{"formula": "NiPt₆Cu₅", "sg": "No. 10", "xc": "ML-DFT (r2SCAN)", "predicted electronic band gap [eV]": 0.00}
{"formula": "Ba8Lu3Sb5O24", "sg": "Pm-3m", "xc": "ML-DFT (r2SCAN)", "predicted electronic band gap [eV]": 1.32}
{"formula": "Ho₃Cu₈Pt₄Rh", "sg": "No. 62", "xc": "ML-DFT (r2SCAN)", "remark": "4f levels left out", "predicted electronic band gap [eV]": 0.00}
{"formula": "CaPm₂NaN", "sg": "No. 22", "xc": "ML-r2SCAN+rVV10", "remark": "4f levels left out", "predicted electronic band gap [eV]": 0.00}
{"formula": "AgSbP2Co6", "sg": "R-3", "xc": "ML-r2SCAN+rVV10", "predicted electronic band gap [eV]": 0.00}
{"formula": "Dy3IrC", "sg": "Pm-3m", "xc": "ML-DFT (r2SCAN)", "remark": "4f levels left out", "predicted electronic band gap [eV]": 0.00}
{"formula": "Hg₈As₃Te₄S", "sg": "No. 166", "xc": "ML-DFT (r2SCAN)", "predicted electronic band gap [eV]": 0.00}
{"formula": "Mg2ScSbTe2", "sg": "R3m", "xc": "ML-r2SCAN+rVV10", "predicted electronic band gap [eV]": 0.63}